Estimates, from a fitted model

# ML-estimated thermal expansion coefficient α [10⁻⁶/K]; ML-estimated highest phonon frequency [meV]; ML-estimated enthalpy of formation [eV/atom]; ML-estimated coefficient of thermal conductivity [W/(m K)]; ML-estimated characteristic Debye temperature [K]
Si₀.₄B₀.₆: 5.4 116 -0.10 40 960
Zr2BN: 6.4 83.3 -1.42 34 610
CsCd₄Sb₃: 27.5 17.6 -0.24 0.70 130